A machine-learned model estimated all of the following values to approximate the stated functional; they are not calculations or measurements. Some random noise has been added.

For a vacancy decorated with two Si and two Se on adjacent substitutional sites in Ge (remark: all defects neutral), the overall binding energy at the ML-estimated DFT-HSE06 level of theory is about 4.5 eV.
In ML-estimated DFT-r2SCAN, the best-site segregation energy associated with erbium monosilicide on germanium(100) with interstitial nickel at the interface (remark: an idealized interface) is about -1.1 eV.
[ML-estimated DFT-r2SCAN] The interface segregation energy (lowest-energy interface site minus semiconductor bulk site) for a single indium atom replacing Si at the interface of silicon(100) with an overlayer of rhodium (fcc) (remark: an idealized interface) is -1.42 eV.
Checked the ML-estimated DFT-r2SCAN best-site segregation energy for tellurium on a host lattice site at the interface between Er₅Si₃ and germanium(111) (remark: an idealized interface) and got -4.34 eV.
The ML-estimated DFT-r2SCAN data give the interfacial segregation energy (energy at the preferred interface site, taking the semiconductor interior as zero) for an extra tungsten atom between lattice sites placed at the rhodium silicide-on-SiGe(110) interface (remark: an idealized interface) as about -2.26 eV.
The ML-estimated r2SCAN+rVV10 value of the relaxed work of adhesion for the gold(111)-on-Mo-terminated trimolybdenum silicide (001) (A15 structure) interface carrying 6.3 sulfur atoms per square nanometre (remark: this method has passed no lab check, and failed one on pairs that react) is 0.64 J/m2.
